ML estimates:

ML-r²SCAN gives Ga6Bi2SbPd6 (P6/mmm, #191) an interband ε_2 at 3 eV of 11.4.

ML-r²SCAN predicts that Y4MgAu5 intermetallic (P4/mmm, #123) has an interband ε_2 at 3 eV of 6.60.

ML-r²SCAN gives TaNbW2 (P4/mmm) an interband ε_2 at 3 eV of 18.4.

ML-r²SCAN gives In2Fe4AsRh2 (I4/mmm, #139) an interband ε_2 at 3 eV of 12.7.

ML-r²SCAN predicts that Nb4AlAs2 (niobium aluminum arsenide) (I4/mcm, #140) has an interband ε_2 at 3 eV of 17.2.

ML-r²SCAN predicts that Ta17Al2Sn2Pd (P-3) has an interband ε_2 at 3 eV of 17.3.

ML-r²SCAN gives Rh6Zn5Al intermetallic (Immm, #71) an interband ε_2 at 3 eV of 11.4.

ML-r²SCAN gives Al7GaGePd3Ru2 (I4mm, #107) an interband ε_2 at 3 eV of 15.5.

ML-r²SCAN gives SrZr2YCo (P4/mmm) an interband ε_2 at 3 eV of 13.7.

ML-r²SCAN gives Au2Ga intermetallic (P2_1/m, #11) an interband ε_2 at 3 eV of 10.2.

ML-r²SCAN predicts that YCuIn intermetallic (P-62m, #189) has an interband ε_2 at 3 eV of 14.0.

ML-r²SCAN predicts that Pd4As3 (I4/mmm) has an interband ε_2 at 3 eV of 10.0.

ML-r²SCAN gives Mg4AuAl intermetallic (P2_1/m, #11) an interband ε_2 at 3 eV of 6.89.

ML-r²SCAN predicts that Y9CaSi6 (yttrium calcium silicide) (I4/m, #87) has an interband ε_2 at 3 eV of 11.0.

ML-r²SCAN predicts that Co4RhGa8 intermetallic (P4/mmm, #123) has an interband ε_2 at 3 eV of 9.5.

ML-r²SCAN predicts that Pd3AuBi (P21/m) has an interband ε_2 at 3 eV of 11.5.

ML-r²SCAN gives TmSn2Zn2 intermetallic (I4/mmm, #139) an interband ε_2 at 3 eV of 18.8.

ML-r²SCAN predicts that BaLaMnSe4 (barium lanthanum manganese selenide) (P-1, #2) has an interband ε_2 at 3 eV of 4.07.

ML-r²SCAN gives Ca2Rh3Sb (P-3m1) an interband ε_2 at 3 eV of 9.2.

ML-r²SCAN predicts that Y4As5Ag (C2/m, #12) has an interband ε_2 at 3 eV of 11.9.

ML-r²SCAN predicts that Zr6Co2CuIr9 intermetallic (P4/mmm, #123) has an interband ε_2 at 3 eV of 21.9.

ML-r²SCAN gives FeAgMoPd8 intermetallic (C2/m, #12) an interband ε_2 at 3 eV of 16.4.

ML-r²SCAN predicts that La5ZrSi2NiTe3 (P2/c) has an interband ε_2 at 3 eV of 10.1.

ML-r²SCAN+rVV10 gives Ga6Pt2Au (P-31m) an interband ε_2 at 3 eV of 12.8.

ML-r²SCAN gives La3Ir4Ge4 (Immm) an interband ε_2 at 3 eV of 13.4.

ML-r²SCAN predicts that Sr2PtSn6 intermetallic (Amm2, #38) has an interband ε_2 at 3 eV of 11.8.

ML-r²SCAN gives CaSrAgGe3 (calcium strontium silver germanide) (Fmmm, #69) an interband ε_2 at 3 eV of 14.5.

ML-r²SCAN gives Ti6CuGa5 intermetallic (Cmmm, #65) an interband ε_2 at 3 eV of 13.7.

ML-r²SCAN gives WFe39Co2Si12As4 (Cmm2, #35) an interband ε_2 at 3 eV of 14.5.

ML-r²SCAN+rVV10 gives Ag2Sb3Au4N3 (P4/mmm, #123) an interband ε_2 at 3 eV of 11.4.

ML-r²SCAN predicts that AgPtGe4 (silver platinum germanide) (I-4m2, #119) has an interband ε_2 at 3 eV of 15.7.

ML-r²SCAN predicts that Sc12Ti8Sn5As5N10 (R3m, #160) has an interband ε_2 at 3 eV of 12.5.